Estimated by a model fitted to DFT

ML-r²SCAN+rVV10 gives SrCl2 (110) with a BaGeF6 (01-12) overlayer an ideal work of separation (W_sep) of 0.63 J m-2. ML-r²SCAN+rVV10 predicts that tetragonal MoO2 (100) with an ErMg (110) overlayer has an ideal work of separation (W_sep) of 3.67 J m-2. ML-r²SCAN+rVV10 predicts that CdTe (110) with a ZrTe5 (021) overlayer (remark: this method failed a lab check: work of separation) has an ideal work of separation (W_sep) of 0.19 J m-2. ML-r²SCAN+rVV10 predicts that the Ti (0001)–Ta2O5 (110) interface (remark: this method failed a lab check: a work of adhesion's change between two substrates) has a separation work of 3.05 J m-2.